crystal, symmetry, system, functional, remark, acceptor ionization energy (-/0) [eV]
Cu2ScGaO4, P-3m1, Al on O's site, ML-r²SCAN with HSE06 band edges, further charges may be stable, 1.74
BaNd2CoS5, I4/mcm, Ba vacancy, ML-HSE06, further charges may be stable; 4f levels left out, 0.32
NbMn3Te4, P-43m, Mo incorporated on the Nb sublattice (Mo(Nb)), ML-DD-RSH-CAM, further charges may be stable, 1.23
C2A, Ima2, Li incorporated on the Ca sublattice (Li(Ca)), ML-DD-RSH-CAM, further charges may be stable, 1.80
C7H12O4, C2, vacant O site (Va(O)), ML-DD-RSH-CAM, further charges may be stable, 7.90
Be2SeS, Pmn21, Be vacancy, ML-HSE06, further charges may be stable, 0.81
Al4HgAs4Se, R3m, vacant Hg site (Va(Hg)), ML-HSE06, further charges may be stable, 0.35
Ag2CdSiSe4, Pmn21, Ag on Cd's site, ML-r²SCAN+rVV10 with HSE06 band edges, further charges may be stable, 0.13
MgSiO3, R-3, Si on Mg's site, ML-DD-RSH-CAM, further charges may be stable, 8.62
pentalithium aluminate, Pbca, Ca incorporated on the Li sublattice (Ca(Li)), ML-DD-RSH-CAM, further charges may be stable, 8.45
VCu3Se2S2, Cmm2, vacant S site (Va(S)), ML-HSE06, further charges may be stable, 1.43
Na2OHBr, Pnma, vacant Br site (Va(Br)), ML-DD-RSH-CAM, further charges may be stable, 6.80
Co2V6AlH3O21, P-1, N incorporated on the O sublattice (N(O)), ML-HSE06, further charges may be stable, 1.90
uranium(V) oxide, P21, vacant O site (Va(O)), ML-DD-RSH-CAM, further charges may be stable, 3.50
In4Ce3O12, P1, La on In's site, ML-HSE06, further charges may be stable, 3.18
GaNaSiO4, P63, Rh incorporated on the Na sublattice (Rh(Na)), ML-r²SCAN with HSE06 band edges, further charges may be stable, 5.05